Predictions of a model fitted to DFT for possibly hypothetical materials (not simulated directly)

## Fe4 Ni1 O10 Te1 (P2/c, No. 13), single Ni ↔ Te site swap, charge: 0
ML-r²SCAN results
site-exchange energy for two neighboring atoms: 2.54 eV

## Al7 Cu5 Hf1 (Imm2, No. 44), (001) slab
ML-RPBE results
RPBE ΔE_ads(*H): -0.37 eV

## Hg3PSe4I (P63mc)
ML-r2SCAN and r2SCAN+rVV10 results
total (electronic + ionic) dielectric constant: 15.7

## Ge2 Hg2 In3 Zr2 (C2/m, No. 12)
ML-r²SCAN results
estimated band gap: 0.00 eV

## K3 O6 Si2 V1 (C2/m, No. 12), (010) slab
an ML model of the study of adsorption in HSE06+D4 (starting from r2SCAN+rVV10's structures) results
HSE06+D4 adsorption energy of hydrogen: -0.02 eV

## cubic La₂O₃(110) grown on tetragonal ZnSnP₂(110)
ML-r2SCAN+rVV10 with HSE06 band edges results
valence band lineup (La₂O₃ measured from ZnSnP₂): -2.44 eV

## hexagonal Be(0001)/trigonal MgO₂H₂(0001) stack
ML-r2SCAN+rVV10 with HSE06 band edges results
remark: this method failed a lab check
n-type SBH: 5.52 eV

## BiCd2VO6 (Pnma)
ML-r2SCAN+rVV10 results
estimated band gap: 3.03 eV

## AgAlSe₂ (silver aluminum selenide) (P4₂/m, No. 84), (100) slab
ML-r²SCAN results
specific surface energy: 0.13 J/m^2

## amorphous Ge45Se28Te27
ML-r2SCAN+rVV10 results
remark: a learned potential made the glass
volumetric mass density: 5.11 g/cm³

## a-TiO₁.₇₁N₀.₁₉/Ge interface
ML-r2SCAN with hybrid band edges results
remark: a learned potential made the glass; this method failed a lab check
conduction-band offset ΔEc (Ti₁O₁.₇₁N₀.₁₉ relative to Ge): 0.91 eV

## Y3Au3Sb4 (I-43d)
ML-HSE06 results
estimated band gap: 0.97 eV